ML-r²SCAN+rVV10 shifted to the HSE06 gap gives rhombohedral yttrium(III) telluride (Y2Te3) [R-3c] a birefringence Δn at long wavelengths of 0.03.
ML-r²SCAN+U gives tetragonal Rb2ReF8 [I4/mmm] a predicted direct gap Eg^dir of 1.7 eV.
ML-DFT-r2SCAN gives tetragonal LaNi4In6 [I-42m] a ħω_p (intraband, unscreened) of 2.2 eV.
ML-DFT-r2SCAN gives rhombohedral Fe3Ta3Ni2 [R3m] a maximum phonon frequency of 315 cm^-1.
ML-r²SCAN+rVV10 predicts that amorphous Al71B29 oxynitride with 18% N (remark: a learned potential made the glass) has an average bond length of 1.73 Å.
ML-DFT-r2SCAN predicts that monoclinic KCaGeO3(OH) [Pm] (300 K) has a percentage contribution of four-phonon processes to the scattering of heat-carrying phonons of 14.
ML-DFT-r2SCAN predicts that tetragonal CoPd6Zn [P4/mmm] has a smallest principal Drude plasma energy ħω_p of 5.2 eV.
ML-DFT-r2SCAN predicts that rhombohedral SnTa2V2O11 [R-3m] has an Eg (r2SCAN, no SOC) of 1.9 eV.
ML-DFT-r2SCAN gives orthorhombic CuHgTeCl [Pbam] a vibrational Helmholtz energy A_vib at 50 K of 18 meV atom⁻¹.
ML-DFT-r2SCAN gives hexagonal Sc4AlN2S [P-6m2] an average interband ε₂ between 800 and 2500 nm of 19.
ML-DFT-r2SCAN predicts that orthorhombic Y6SnSi2 [Immm] has a net spin moment of 0.01 Bohr magnetons per atom.
ML-r²SCAN+SOC gives hexagonal Ba3PN [P6_3/mmc] a valence-band spin-splitting strength αv of 0.000 eV Å.